Estimates for ideal, clean interfaces

| compound | method | remark | work of separation [J/m²] |
|---|---|---|---|
| film of orthorhombic FeAl<sub>3</sub>Si<sub>2</sub> (001) on chalcopyrite CuInTe<sub>2</sub> (001) | ML-r2SCAN+rVV10 | this method failed a lab check: work of separation | 1.82 |
| P63mc ZnO(11-20) on P63mc AlN(11-20) | ML-r2SCAN+rVV10 | - | 4.48 |
| film of tetragonal Zr<sub>3</sub>Te (110) on wurtzite-derived Zn<sub>2</sub>PN<sub>3</sub> (100) | ML-r2SCAN+rVV10 | this method failed a lab check: work of separation | 3.02 |
| film of trigonal NiTe<sub>2</sub> (0001) on cubic LaB<sub>6</sub> (111) | ML-r2SCAN+rVV10 | - | 0.73 |
| film of cubic SrPd<sub>2</sub> (111) on trigonal GaAsO<sub>4</sub> (0001) | ML-r2SCAN+rVV10 | this method failed a lab check: work of separation | 2.39 |
| film of orthorhombic BaZnF<sub>4</sub> (010) on orthorhombic ScAlN<sub>2</sub> (010) [wurtzite (10-10)] | ML-r2SCAN+rVV10 | - | 1.12 |
| film of tetragonal Ti<sub>5</sub>Si<sub>4</sub> (001) on tetragonal K<sub>2</sub>PdCl<sub>4</sub> (001) | ML-r2SCAN+rVV10 | this method failed a lab check: work of separation | 1.96 |
| film of cubic TiIr<sub>3</sub> (110) on orthorhombic MoO<sub>3</sub> (100) | ML-r2SCAN+rVV10 | this method failed a lab check: work of separation | 2.05 |
| film of cubic RbI (110) on cubic Cu<sub>3</sub>VS<sub>4</sub> (110) | ML-r2SCAN+rVV10 | - | 0.79 |
| film of cubic TiIr<sub>3</sub> (100) on cubic Fe<sub>4</sub>N (111) | ML-r2SCAN+rVV10 | - | 5.45 |
| R-3m Bi(0001) on R-3m KErS2(0001) | ML-r2SCAN+rVV10 | this method failed a lab check: work of separation | 0.25 |
| film of hexagonal Ti<sub>2</sub>AlC (0001) on tetragonal YSi<sub>2</sub> (001) | ML-r2SCAN+rVV10 | - | 3.71 |
| film of monoclinic Ni<sub>3</sub>Sn<sub>4</sub> (001) on half-Heusler LiAlSi (110) | ML-r2SCAN+rVV10 | this method failed a lab check: work of separation | 1.69 |
| film of hexagonal AuSn (10-11) on cubic InAs (100) | ML-r2SCAN+rVV10 | this method failed a lab check: work of separation | 1.2 |
| film of hexagonal Zn (0001) on hexagonal Zr<sub>5</sub>Si<sub>3</sub> (10-10) | ML-r2SCAN+rVV10 | - | 2.94 |
| film of bcc Na (100) on tetragonal SrTiN<sub>2</sub> (001) | ML-r2SCAN+rVV10 | this method failed a lab check: work of separation | 0.42 |